Estimates for ideal, clean interfaces

BaCu2O2(101) on top of TlInSe2(211) / ML-r2SCAN+rVV10 / ideal work of separation (W_sep): 1 J/m^2
NbTe4(110) on top of Ru(0001) / ML-r2SCAN+rVV10 / ideal work of separation (W_sep): 1.96 J/m^2
In(101) on top of SmRh(110) / ML-r2SCAN+rVV10 / ideal work of separation (W_sep): 1.94 J/m^2
Ag2F(01-11) on top of ZrS2(0001) / ML-r2SCAN+rVV10 (remark: this method failed a lab check: work of separation) / ideal work of separation (W_sep): 0.78 J/m^2
MgSe(100) on top of AlP(100) / ML-r2SCAN+rVV10 / ideal work of separation (W_sep): 1.16 J/m^2
Ir(111) on MgSiN2(100) / ML-r2SCAN+rVV10 (remark: this method failed its lab check) / separation work: 2.51 J/m^2
Fm-3m TiC(100) on Fm-3m Xe(111) / ML-r2SCAN+rVV10 (remark: this method failed a lab check: work of separation) / ideal work of separation (W_sep): 0.18 J/m^2
NbRu(101) on top of NbP(001) / ML-r2SCAN+rVV10 / ideal work of separation (W_sep): 4.43 J/m^2
P-6m2 MoP(0001) on C2/m TaSb2(10-1) / ML-r2SCAN+rVV10 / ideal work of separation (W_sep): 2.74 J/m^2
Cd(0001) on TaN-ended TaN(10−11) (tungsten carbide structure) / ML-r2SCAN+rVV10 (remark: this method has passed no lab check, and failed one on pairs that react) / separation work: 1.7 J/m^2
RuTe2(111) on top of BeO(10-10) / ML-r2SCAN+rVV10 / ideal work of separation (W_sep): 0.37 J/m^2
P6/mmm ZrB2(0001) on Fm-3m Pt(110) / ML-r2SCAN+rVV10 / ideal work of separation (W_sep): 6.27 J/m^2